Estimates, from a fitted model

compound | ML-estimated bandgap [eV]
Ba0.99Mg0.01Ga2GeS6: 3.34
LiCa3TaO6: 4.82
RbMn2Se3: 1.44
Li2Be0.5Cu0.5Cl4: 3.09
TlTmS1.96Se0.04: 1.97
BaPO3 (P21/c): 6.66
Cd0.27Ga0.8Sb0.73Te0.2: 0.73
Pr2Ge2O7: 4.73
K0.4Rb0.6I: 5.66
Na3B0.85Al0.15S3: 3.40
CsTaSO6: 4.24
Ba3Ga0.08Al0.92Sb3: 0.80
Hg3S2ICl0.95Au0.05: 2.44
CaZn0.5Cu0.5SO: 2.34
Fe4H16N2O11: 2.96
Ba2AlBiS5: 2.26